| Compound | Space group | Functional | Result |
|---|---|---|---|
| Mn9Pt2I15Br3 | R-3m | ML-r²SCAN+U+rVV10 | effective mass of a hole (m*<sub>h</sub>) 1.54 m₀ |
| Cd2Sn2As3P | C2 | ML-HSE06 with spin-orbit coupling where it matters, averaged at 300 K, over all directions | average hole effective mass (HSE06) 0.34 m₀ |
| GeMg<sub>2</sub>O<sub>6</sub>Pd | R3, no. 146 | ML-r²SCAN+rVV10 | effective mass of a hole (m*<sub>h</sub>) 3.4 m₀ |
| Bi<sub>6</sub>Ge<sub>3</sub>Sb<sub>4</sub>Se<sub>25</sub>Zn<sub>2</sub> | Pnma, no. 62 | ML-DFT-r2SCAN | effective mass of a hole (m*<sub>h</sub>) 1.85 m₀ |
| Lu<sub>4</sub>Mg<sub>3</sub>O<sub>9</sub> | Cmm2, no. 35 | an ML model of a calculation of effective masses (r²SCAN on HSE06's structure, without spin-orbit coupling) | mean hole effective mass m<sub>h</sub>* 2.68 m₀ |
| Rb6ZrRe2I3Br15 | I4mm | ML-r²SCAN+rVV10 | effective mass of a hole (m*<sub>h</sub>) 2.66 m₀ |
| AlGd<sub>3</sub>S<sub>7</sub>Ti | P6<sub>3</sub>, no. 173 | ML-DFT-r2SCAN | effective mass of a hole (m*<sub>h</sub>) 1.51 m₀ |
| O<sub>4</sub>ScTa | P2<sub>1</sub>/c, no. 14 | ML-r²SCAN+rVV10, averaged at 300 K | mean hole effective mass m<sub>h</sub>* 2.23 m₀ |
| Cs<sub>2</sub>Ho<sub>2</sub>Se<sub>3</sub>Te | P6<sub>3</sub>mc, no. 186 | ML-r²SCAN+rVV10 | effective mass of a hole (m*<sub>h</sub>) 0.69 m₀ |
| Sm3InS6 | Pnnm | ML-DFT-r2SCAN | effective mass of a hole (m*<sub>h</sub>) 1.17 m₀ |
| NaTaTe<sub>2</sub> | P6<sub>3</sub>/mmc, no. 194 | ML-DFT-r2SCAN | effective mass of a hole (m*<sub>h</sub>) 0.78 m₀ |
| CsF<sub>8</sub>GeSn<sub>2</sub> | P-1, no. 2 | ML-r²SCAN+U | effective mass of a hole (m*<sub>h</sub>) 3.20 m₀ |
| GeHf<sub>2</sub>O<sub>12</sub>Zr<sub>3</sub> | I4<sub>1</sub>/a, no. 88 | ML-DFT-r2SCAN | effective mass of a hole (m*<sub>h</sub>) 3.5 m₀ |
| CuSbSeTe | P6<sub>3</sub>cm, no. 185 | ML-r²SCAN+rVV10 | effective mass of a hole (m*<sub>h</sub>) 0.76 m₀ |
| KCuF3 | Immm | ML-DFT-r2SCAN | effective mass of a hole (m*<sub>h</sub>) 2.72 m₀ |
| ClF<sub>6</sub>K | R-3, no. 148 | ML-DFT-r2SCAN | effective mass of a hole (m*<sub>h</sub>) 9.9 m₀ |